Estimated by a model fitted to DFT

## monoclinic ZrO2, Na at a Zr site next to a Zr vacancy
ML-HSE06 results
stabilization energy of the pair in Na_Zr(-3) + v_Zr(-4) → Na_Zr–v_Zr(-7): -1.45 eV

## 4H-SiC [P63mc], fluorine replacing a carbon atom next to fluorine at a carbon site
ML-predicted HSE06 results
remark: shallow levels aren't counted
ε(+4/+2) − E_V: 0.7 eV

## wurtzite GaN, complex of Ni substituting for Ga and a S_N substitution
ML-HSE06 results
binding energy of the pair in charge state 0: 0.89 eV

## ZrSiO4 [I41/amd], Pt atom at an interstitial site [0], zircon-type
surrogate r2SCAN results
long-range migration barrier: 0.61 eV

## bixbyite Sc2O3, complex of Al in place of one Sc atom and In replacing a Sc atom
estimated HSE06 results
remark: shallow levels aren't counted
+1/0 charge-state transition energy above the VBM: 0.52 eV

## zinc-blende BAs, Zr_B substitutional defect paired with the Be interstitial at nearest-neighbour distance
surrogate HSE06 results
defect-pair binding energy for Zr_B(+1) + Be_i(0) → Zr_B–Be_i(+1): 0.29 eV

## crystalline InGaZnO4, with Ga and Zn ordered in rows, Mn on Zn's site next to interstitial Mn
surrogate HSE06 results
binding energy associated with Mn_Zn(+1) + Mn_i(+3) → Mn_Zn–Mn_i(+4): -0.31 eV

## bixbyite In2O3, complex of Be substituting for In and substitutional Ga on the In sublattice
surrogate HSE06 results
binding energy with pair and constituents neutral: 0.12 eV

## Al2O3, As_O–V_O complex in charge state +1, corundum
ML-predicted r2SCAN results
hopping barrier for long-range diffusion: 2.98 eV

## Si2N2O [Cmc21], diffusing Ti interstitials in charge state +1, orthorhombic
ML-r2SCAN results
migration barrier: 0.78 eV

## zinc-blende SiGe [F-43m], F on Si's site next to O on Si's site, an ordered alloy
estimated HSE06 results
pair binding energy (F_Si(+1) + O_Si(+1) → F_Si–O_Si(+2)): 1.19 eV

## monoclinic HfO2 [P21/c], Ti_Hf substitutional defect directly beside the H_i defect
estimated HSE06 results
remark: shallow levels aren't counted
location of ε(-2/-3) above the valence band edge: 5.58 eV

## β-Ga2O3, Al_i with charge +1
surrogate r2SCAN results
kinetic barrier to long-range diffusion: 1.22 eV

## rutile TiO2, 1NN complex of the W_Ti substitutional defect with F occupying one O site
ML-HSE06 results
remark: shallow levels aren't counted
depth of the +1/0 level below the CBM: 0.26 eV

## zinc-blende GaP [F-43m], Ti on Ga's site next to a vacancy of Ga
surrogate HSE06 results
remark: shallow levels aren't counted
thermodynamic -2/-3 level above the valence band: 1.86 eV

## HfSiO4, Se(i), q = 0, zircon-type
estimated r2SCAN results
migration barrier: 0.38 eV

## GeO2 [P42/mnm], Bi migration by the interstitial mechanism, rutile, charge +1
estimated r2SCAN results
migration enthalpy: 1.04 eV

## wurtzite BeO [P63mc], Be_O substitutional defect directly beside an extra N atom between lattice sites
ML-predicted HSE06 results
fixed-charge binding energy (q = +3): 3.91 eV

## silicon, silver at a silicon site paired with a Sn_Si substitution
surrogate HSE06 results
binding energy (positive if they attract) (Ag_Si(-1) + Sn_Si(0) → Ag_Si–Sn_Si(-1)): 0.31 eV

## diamond-cubic Ge, substitutional Ca on the Ge site next to the As-on-Ge substitution
ML-predicted HSE06 results
remark: shallow levels aren't counted
transition level above valence band (+1/-1): 0.1 eV

## rock-salt MgO, zirconium replacing a magnesium atom beside arsenic replacing an oxygen atom
ML-predicted HSE06 results
binding energy (positive if they attract) (between neutral defects): 3.62 eV

## c-BN, Al_B-Ga_B pair
estimated HSE06 results
remark: shallow levels aren't counted
transition level above valence band (0/-1): 5.59 eV

## HfZrO4 [Pc], complex of a Sr atom occupying a Hf site and a Li interstitial, an ordered alloy
ML-predicted HSE06 results
binding energy (positive if they attract) (Sr_Hf(-2) + Li_i(+1) → Sr_Hf–Li_i(-1)): 0.48 eV

## CaF2 [Fm-3m], Sn on Ca's site next to interstitial C
ML-predicted HSE06 results
charge-conserving binding energy for Sn_Ca(+2) + C_i(0) → Sn_Ca–C_i(+2): 1.41 eV

## tungstenite (WS2) [P63/mmc], first-neighbour pair formed by a single Si atom replacing S and Sc occupying one W site
ML-estimated HSE06 results
binding energy with the Fermi level at the valence band's top: 0.73 eV